Estimated by a model fitted to DFT

ML-estimated r²SCAN+rVV10 predicts that a cubic PtAl(100)/B2 YAg(100) stack has a separation work of 3.19 J/m^2.

ML-estimated r²SCAN+rVV10 predicts that F-43m GaP(111)B on P-3m1 CaMg2As2(0001) has a separation work of 1.39 J/m^2.

ML-estimated r²SCAN+rVV10 predicts that Im-3m Ir3Ge7(100) on I-42d CuAlTe2(001) (remark: this method failed a lab check: work of separation) has a separation work of 1.5 J/m^2.

ML-estimated r²SCAN+rVV10 predicts that the Ni(111)–NiSi(011) interface (remark: this method has passed no lab check, and failed one on pairs that react) has an ideal work of separation (W_sep) of 3.9 J/m^2.